| formula | space group | case | functional | result |
|---|---|---|---|---|
| Cs3SiGe8Bi2 | P21/m | at 300 K | ML-r2SCAN | isotopically pure lattice thermal conductivity 0.6 W/(m K) |
| Na2UTe2O10 | No. 12 | T = 300 K | ML-r2SCAN | isotopically pure lattice thermal conductivity 2.5 W/(m K) |
| Sr2AlO2N | Cmc21 | temperature: 300 | ML-r2SCAN | mean lattice thermal conductivity with one isotope of each element at 300 K by the Boltzmann equation in r2SCAN 4 W/(m K) |
| Sm4Cd4Te3Se3S4 | No. 44 | - | ML-r2SCAN+rVV10 | mean lattice thermal conductivity with one isotope of each element at 300 K by the Boltzmann equation in r2SCAN 2.1 W/(m K) |
| BaSrTiF6 | P4/nmm | at 300 K | ML-r2SCAN+U | isotopically pure lattice thermal conductivity 1.8 W/(m K) |
| BiIn2GaS6 | No. 11 | temperature: 300 | ML-r2SCAN | mean lattice thermal conductivity with one isotope of each element at 300 K by the Boltzmann equation in r2SCAN 2.1 W/(m K) |
| CrSiO3 | Pnma | - | ML-r2SCAN | mean lattice thermal conductivity with one isotope of each element at 300 K by the Boltzmann equation in r2SCAN 14 W/(m K) |
| Sm3MnGaS7 | P-4 | - | ML-r2SCAN+D4 | mean lattice thermal conductivity with one isotope of each element at 300 K by the Boltzmann equation in r2SCAN 1.9 W/(m K) |
| Be6Si12Ag6Sb2WO39 | No. 2 | T = 300 K | ML-r2SCAN | isotopically pure lattice thermal conductivity 1.6 W/(m K) |
| SrCaSc4O8 | No. 160 | T = 300 K | ML-r2SCAN | isotopically pure lattice thermal conductivity 6 W/(m K) |
| benitoite-type KCaP3O9 | - | T = 300 K | ML-r2SCAN | isotopically pure lattice thermal conductivity 1.3 W/(m K) |
| Ca3H4O | No. 166 | - | ML-r2SCAN+rVV10 | mean lattice thermal conductivity with one isotope of each element at 300 K by the Boltzmann equation in r2SCAN 9 W/(m K) |